Ag2CuBr3 (P3m1) by ML-r2SCAN+rVV10 -> E_f -0.33 eV atom⁻¹